ML-DFT-r2SCAN predicts that LaAgZn₂Al in Pm, no. 6 has a Drude plasma energy ħΩ_p of 4.31 eV.
ML-DFT-HSE06 predicts that Sm₂OSeF₂ in P6₃/m, no. 176 has an electronic dielectric constant of 4.31.
ML-DFT-r2SCAN gives non-crystalline In₀.₇₈Zr₀.₁Sn₀.₀₇Zn₀.₀₅O₁.₅₆ (remark: a learned potential made the glass) an ε_s of 16.9.
ML-r²SCAN+rVV10 predicts that Cs₂UTiCu₂BiSe₈ in P-1, no. 2 has a bulk modulus B_0 of 27.2 GPa.
ML-DFT-r2SCAN predicts that the RbPa(PO₄)₂ (10-12) surface in P-3, no. 147 (from the bulk band edges) has an ionization potential (IP) of 7.95 eV.
ML-r²SCAN+rVV10 with HSE06 band edges predicts that an Ir(100) contact to 1L PdSe₂ (remark: this method failed a lab check) has an n-type Schottky barrier of 1.02 eV.
ML-DFT-HSE06 predicts that the Pᵢ defect in Ga₇AlP₈ in F-43m, no. 216 (remark: further charges may be stable) has an E(0/−) - E_VBM of 1.28 eV.
ML-DFT-r2SCAN predicts that C₁₂H₈FN₃ in Fmmm, no. 69 has an effective mass of a hole (m*_h) of 4.1 m₀.
ML-r²SCAN+rVV10 with HSE06 band edges gives Cl on O's site in Tl2TeO3 in P21/c (in the growth that favours it most) (remark: further charges may be stable) a formation energy with the Fermi level at midgap of 1.06 eV.
ML-DFT-r2SCAN gives Co₃GaN in Pm-3m, no. 221 an intrinsic resistivity at 300 K of 35.7 micro-ohm cm.
ML-DFT-r2SCAN gives MgPdTeO₆ in P312, no. 149 a ΔH_f of -1.33 eV per atom.
ML-DFT (LDA) gives the (110) surface of Sr3Sn in Pm-3m a γ_surf of 0.58 J/m².
ML-DFT-r2SCAN predicts that PbCaF₄ in R-3m, no. 166 has a bulk modulus B_0 of 83 GPa.
ML-DFT-HSE06 gives Fr3Na5Cl8 in R-3m an estimated E_gap of 5.81 eV.
ML-DFT-HSE06 predicts that the (001) surface of C4F14CdBr4N2 in P21/c (from the bulk band edges) has an ionization potential (IP) of 8.11 eV.
ML-DFT-r2SCAN predicts that La₂Nb₃Si₄ in P2₁/c, no. 14 has a Drude plasma energy ħΩ_p of 2.15 eV.
ML-DFT-r2SCAN predicts that the La₃Ge₂Cl (103) surface in Immm, no. 71 has an E_vac − E_F of 3.28 eV.
ML-r²SCAN with HSE06 band edges gives the V_Se defect in CsCuZrSe₂S in Cmcm, no. 63 (remark: further charges may be stable) an E(0/−) - E_VBM of 1.16 eV.
ML-HSE06 with spin-orbit coupling where it matters, averaged at 300 K, over all directions gives Mg₃SeTe₂ in Cmcm, no. 63 (carriers: holes) an avg. m_h* at the HSE06 level of 0.65 m₀.
ML-r²SCAN with HSE06 band edges gives HfRh/N-terminated diamond(110) (remark: this method failed a lab check) an n-type Schottky barrier of 2.55 eV.
ML-DFT-r2SCAN gives MnNb₄Te₄ in P4/m, no. 83 an estimated E_gap of 0.00 eV.
ML-DFT-r2SCAN predicts that non-crystalline SiAlOxNy (Si:Al = 64:36, O:N = 50:50) (remark: a learned potential made the glass) has an ε_s of 7.8.
ML-DFT-r2SCAN predicts that the (21-30) surface of Y2PdGa6 in P-3m1 has an E_vac − E_F of 4.02 eV.
ML-r²SCAN+U gives Sr₂CoNbO₆ in I4/m, no. 87 (remark: without LO-TO splitting) a highest phonon wavenumber at q = 0 (without LO–TO splitting) of 845 cm⁻¹.
ML-r²SCAN with HSE06 band edges predicts that the F_O defect in lanthanum copper oxyselenide in P4/nmm, no. 129 (remark: further charges may be stable) has an E(+/0) - E_VBM of 2.62 eV.
ML-DFT-r2SCAN predicts that Hf2Rh3Cd2 in R3m has a modulus of elasticity in shear of 47.6 GPa.
ML-r²SCAN+rVV10 gives Cs₅SnBi₂P in P4/mcc, no. 124 an estimated E_gap of 0.36 eV.
ML-r²SCAN+rVV10 predicts that a Fe(110) contact to 1L Sb₂Te₃ has an unrelaxed work of separation W_sep of 2.26 J/m².
ML-r²SCAN with HSE06 band edges predicts that V on Cu's site in AgCuAl2S4 in I-42m (remark: further charges may be stable) has an E(+/0) - E_VBM of 2.03 eV.
ML-DFT-r2SCAN gives the (101) surface of HfSiF in P4/nmm an E_vac − E_F of 4.05 eV.
ML-r²SCAN+rVV10 with HSE06 band edges gives an AuAl₂(111) contact to 1L phosphorene (remark: this method failed a lab check) an n-type Schottky barrier of 0.42 eV.
ML-DFT-r2SCAN predicts that Bi₇Ta₃O₁₈ in C2/m, no. 12 has an electronic dielectric constant of 5.82.